Estimates, from a fitted model

For each compound: ML-estimated indentation hardness [GPa]; ML-estimated formation enthalpy [eV per atom]
Zr4TaB5: 21.2, -0.9
TiCu2: 3.40, -0.11
Rh0.4Pd0.6 [Fm-3m]: 0.91, 0.03
O0.2B0.8: 32.9, -0.9
HfNiBr: 3.77, -0.9
HfNb2: 2.91, -0.05
Nb7Fe6: 12.3, -0.09
Zr3As4: 6.3, -1.1
Tb3Mg3SbTe6: 2.78, -1.3
Cr0.31FeCo1.69Ge [#225]: 5.9, -0.22
B0.803Si0.297Rh: 14.5, -0.52
Ni7Ge2: 3.77, -0.26
Ta0.8V0.2C: 34.5, -0.69
Ti0.42Zr0.58B2: 23.2, -1.1
AuBiAl: 2.35, -0.11
FePtAuS2: 2.94, -0.36